Surrogate-model predictions for materials that may not exist (not simulated directly)

monoclinic ordered K$_{3}$CuAg$_{2}$Te$_{1.5}$S$_{4.5}$ (space group C2/c, no. 15), v$_\text{K}$ defect; ML-r2SCAN with HSE06 band edges (remark: further charges may be stable); (0/-) level relative to the valence band maximum: 0.27 eV
I-4 ZnGa2Se4(100) on Fm-3m CaS(100); ML-r2SCAN+rVV10 with HSE06 band edges; valence-band edge of ZnGa$_{2}$Se$_{4}$ above that of CaS: -1.43 eV
orthorhombic YPd$_{7}$Bi$_{2}$ (space group P2$_{1}$2$_{1}$2$_{1}$, no. 19); ML-DFT (r2SCAN); predicted band gap E$_{g}$: 0.00 eV
fcc Cu (100)/orthorhombic AlGaN$_{2}$ (100) [wurtzite (11-20)] interface; ML-r2SCAN+rVV10 with HSE06 band edges (remark: this method failed a lab check); electron injection barrier: 2.08 eV
amorphous TaO$_{1.82}$N$_{0.45}$/GaAs insulator-semiconductor interface; ML-r2SCAN with hybrid band edges (remark: a learned potential made the glass; this method failed a lab check); conduction-band edge of Ta$_{1}$O$_{1.82}$N$_{0.45}$ above that of GaAs: 0.81 eV
orthorhombic Li$_{2}$Cr$_{2}$Sb$_{2}$Au$_{2}$S$_{5}$ (space group Cmc2$_{1}$, no. 36), neutral v$_\text{S}$ defect, S-rich chemical potentials; ML-DFT (r2SCAN); E$_{f}$: 2.14 eV
amorphous titanium tungsten silicon oxide (W/(Ti+W+Si) = 0.35, Si/(Ti+W+Si) = 0.2); ML-r2SCAN with HSE06's shift (remark: a learned potential made the glass; this method failed a lab check); predicted E$_{g}$ (Tauc): 4.14 eV
tetragonal ScVO$_{4}$ (scandium vanadate) (space group I4$_{1}$/a, no. 88), Ba$_\text{Sc}$ defect, under the most favorable growth conditions for the defect; ML-r2SCAN with HSE06 band edges (remark: further charges may be stable); formation energy (E$_{F}$ = E$_{g}$/2): 3.03 eV
tetragonal BiNbO$_{4}$ (bismuth niobate) (space group I4$_{1}$/a, no. 88); ML-hybrid DFT (HSE06); electronic dielectric constant: 5.38
amorphous Tm$_{0.8}$Hf$_{0.2}$O$_{1.37}$N$_{0.15}$/4H-SiC insulator-semiconductor interface; ML-r2SCAN with hybrid band edges (remark: a learned potential made the glass; this method failed a lab check; 4f levels left out); conduction-band edge of Tm$_{0.8}$Hf$_{0.2}$O$_{1.37}$N$_{0.15}$ above that of 4H-SiC: 0.18 eV
a-S-Si-Ge (17 at.% Si and 12 at.% Ge, balance S); ML-hybrid DFT (HSE06) (remark: a learned potential made the glass); predicted band gap (tail states excluded): 3.36 eV
orthorhombic MnIr$_{2}$ (space group Cmme, no. 67), (001) face; ML-DFT (r2SCAN); work function φ: 5.11 eV
ScNi4As2 (space group P42/mnm), neutral As vacancy, As-rich; ML-DFT (PBEsol); E$_{f}$: 3.16 eV
CsNa3LiCa2Lu9O18 (space group Cm); ML-PBE0; predicted band gap E$_{g}$: 5.87 eV
a-ZTO (Sn:Zn = 70:30); ML-r2SCAN+rVV10 (remark: a learned potential made the glass); formation energy: -1.70 eV per atom
ZnS$_{1-x}$Te$_{x}$ (x = 0.3125)/AlAs$_{1-x}$P$_{x}$ (x = 0.375) heterojunction, (001) orientation, at the in-plane lattice constant of Zn$_{0.6875}$Cd$_{0.3125}$Se; ML-HSE06 + SOC (remark: this method failed a lab check); conduction-band edge of AlAs$_{0.625}$P$_{0.375}$ above that of ZnS$_{0.6875}$Te$_{0.3125}$: -0.10 eV
tetragonal Ba$_{2}$SrCu$_{4}$P$_{2}$ (space group I4/mmm, no. 139); ML-DFT (r2SCAN); predicted band gap E$_{g}$: 0.00 eV
rhombohedral ordered In$_{1.5}$Al$_{0.5}$O$_{3}$ (space group R$\bar{3}$, no. 148), Au$_\text{In}$ defect; ML-DD-RSH-CAM (remark: further charges may be stable); (+/0) level relative to the valence band maximum: 1.77 eV
LiLa4NiO8 (space group Cmmm), (010) surface, from the bulk band edges; ML-r2SCAN+U; VBM depth below vacuum: 4.58 eV
LaH2 on CdS(0001); ML-DFT (r2SCAN); interface energy: -2.34 J m-2
protoenstatite (magnesium metasilicate), S$_\text{i}$ defect; an ML model of the study of a defect (r2SCAN, against HSE06's band edges) (remark: further charges may be stable); defect formation energy (DFE) with E$_{F}$ at the center of the band gap, under defect-favoring growth conditions: 4.46 eV
Ru with Pb in solid solution (500 K); ML-DFT (r2SCAN); free energy of grain boundary segregation: -1.02 eV
triclinic Na$_{3}$ScV$_{2}$Zn$_{2}$SnO$_{12}$ (space group P$\bar{1}$, no. 2); ML-DFT (PBEsol); electronic dielectric constant: 3.86
interface between GeTi and amorphous SiO$_{2}$; ML-DFT (r2SCAN) (remark: a learned potential made the glass); unrelaxed work of separation: 0.63 J m-2